Estimated by a model fitted to DFT

* V(110)/rock salt-structured NbC(110): surrogate r²SCAN+rVV10 (remark: this method has passed no lab check, and failed one on pairs that react) work of separation 5.3 J/m²
* rhombohedral LaAlO3(01-12) grown on CaO(100): surrogate r²SCAN+rVV10 work of separation 0.81 J/m²
* Ba(110)/niobium monoxide-structured NbO(110): surrogate r²SCAN+rVV10 (remark: this method has passed no lab check, and failed one on pairs that react) work of separation 1.82 J/m²
* P-31c Ti3O(0001) on R-3m Bi(01-15): surrogate r²SCAN+rVV10 work of separation 2.23 J/m²
* LiC(011) grown on CaSO4(010): surrogate r²SCAN+rVV10 work of separation 0.49 J/m²
* P63/mmc Nd(0001) on P4/mbm Ta3B2(110): surrogate r²SCAN+rVV10 work of separation 3.54 J/m²
* Pnma SrNbO3(010) on I4/mmm Pt2Si(112): surrogate r²SCAN+rVV10 work of separation 2.52 J/m²
* Zr3Te(101) grown on TaBO4(100): surrogate r²SCAN+rVV10 (remark: this method failed a lab check: work of separation) work of separation 1.85 J/m²
* Ni3Ge(110) grown on MgI2(0001): surrogate r²SCAN+rVV10 (remark: this method failed a lab check: work of separation) work of separation 0.84 J/m²
* Fe(110) grown on NaF(100): surrogate r²SCAN+rVV10 (remark: this method failed a lab check: work of separation) work of separation 0.35 J/m²
* Nb3Sn(111) grown on Be(10-10): surrogate r²SCAN+rVV10 work of separation 3.78 J/m²
* SiTe2(0001) grown on BaAu2P4(011): surrogate r²SCAN+rVV10 (remark: this method failed a lab check: work of separation) work of separation 0.67 J/m²
* P63/mmc Cr2AlC(0001) on Pmn21 Cu2MgSiS4(010): surrogate r²SCAN+rVV10 (remark: this method failed a lab check: work of separation) work of separation 1.99 J/m²
* TaSe3(10-2) grown on NdGa2(0001): surrogate r²SCAN+rVV10 work of separation 1.99 J/m²
* MgAu(100) grown on Cr(100): surrogate r²SCAN+rVV10 work of separation 2.72 J/m²
* Imma BaAg2(011) on Fm-3m NbN(100): surrogate r²SCAN+rVV10 work of separation 1.09 J/m²
* NbGe2(10-10) grown on NbP(001): surrogate r²SCAN+rVV10 work of separation 3.92 J/m²
* P6/mmm LaGa2(10-12) on P213 CoSi(100): surrogate r²SCAN+rVV10 work of separation 2.66 J/m²
* ZrSiSe(001) grown on ThNiSn(110): surrogate r²SCAN+rVV10 (remark: this method failed a lab check: work of separation) work of separation 1.06 J/m²
* RhSi(110) grown on NdZn(110): surrogate r²SCAN+rVV10 work of separation 2.83 J/m²
* NiAs(10-10) grown on Rh(111): surrogate r²SCAN+rVV10 work of separation 3.04 J/m²
* Cr(110)/ζ-Fe2N-structured V2C(111): surrogate r²SCAN+rVV10 (remark: this method has passed no lab check, and failed one on pairs that react) work of separation 3.62 J/m²
* CdTe(110) grown on BP(100): surrogate r²SCAN+rVV10 work of separation 1.24 J/m²
* Pm-3m YMg(110) on C2 Ni5Ge3(100): surrogate r²SCAN+rVV10 work of separation 3.32 J/m²